Machine-learning estimates, not calculations

chalcopyrite AgAlTe2(101) with a tetragonal Ba2PbO4(110) overlayer by estimated r2SCAN+rVV10 → work of separation W_sep 1.59 J m-2